ZrCo8Zn3 (P3m1) by ML-DFT (r2SCAN) => hydrostatic bulk modulus 158 GPa
CaCo2C2 (I4/mmm) by ML-DFT (r2SCAN) => hydrostatic bulk modulus 137 GPa
Ca4Te3Se (Cmmm) by ML-r2SCAN+rVV10 => hydrostatic bulk modulus 44 GPa
GeTe4 (P21/c) by ML-DFT (r2SCAN) => hydrostatic bulk modulus 17 GPa
Y8Ge4Se3 (C2/m) by ML-DFT (r2SCAN) => hydrostatic bulk modulus 71 GPa
MgMnN2 (P-1) by ML-DFT (r2SCAN) => hydrostatic bulk modulus 166 GPa
Pr12Ga4S9O18 (P21/m) by ML-DFT (r2SCAN) => hydrostatic bulk modulus 103 GPa
Sr3ScSn2O9 (P-3m1) by ML-DFT (r2SCAN) => hydrostatic bulk modulus 151 GPa
U2V2FeNi3P4 (Pmma) by ML-DFT (r2SCAN) => hydrostatic bulk modulus 153 GPa
Y3RhPt2GaSn2 (Amm2) by ML-DFT (r2SCAN) => hydrostatic bulk modulus 118 GPa
Ti12Mn14Al3Sn3Ge5 (P4/nmm) by ML-DFT (r2SCAN) => hydrostatic bulk modulus 91 GPa
Hf6Ir16Ge7 (Fm-3m) by ML-DFT (r2SCAN) => hydrostatic bulk modulus 252 GPa